GaAs/In0.6875Al0.3125As0.0625P0.9375, coherently strained to (001)-oriented InP | ML-HSE06 with spin–orbit coupling (remark: this method failed a lab check) | conduction band offset E_c(In0.6875Al0.3125As0.0625P0.9375) − E_c(GaAs): 0.46 eV